Within ML-r2SCAN, tetragonal TiRhPtV (#119) is found to have an ωp of 3.46 eV.
tetragonal In2Ga4Cu3Ru2Pt2 (#115) was studied in ML-r2SCAN, where its ωp equals 4.18 eV.
Within ML-r2SCAN, Ta4Ni9Cu3 (Pmm2) is found to have an ωp of 3.02 eV.
rhombohedral MnFeAuN (#160) was studied in ML-r2SCAN, where its ωp equals 3.03 eV.